Estimated by a model fitted to DFT

| Compound | Symmetry | Case | Functional | Remark | Result |
|---|---|---|---|---|---|
| 4H-SiC | - | complex of a substitutional vanadium impurity at the silicon site and a manganese interstitial defect | ML-predicted HSE06 | shallow levels aren't counted | (+/0) defect level above the top of the valence band 1.64 eV |
| HfO2 | Pca21 | Se on interstitial sites in charge state +2, polar orthorhombic | ML-r2SCAN | - | diffusion barrier 1.48 eV |
| α-Al2O3 | - | F on O's site next to Sr on Al's site | surrogate HSE06 | shallow levels aren't counted | transition level above valence band (+1/0) 0.78 eV |